K16CuAg8Au7 in I4/mmm was studied in ML-GGA-PBEsol, where its G equals 9 GPa.
Within ML-r²SCAN, Mg24HgZn7O32 in P2, No. 3 is found to have an optical dielectric constant calculated with r2SCAN of 3.5.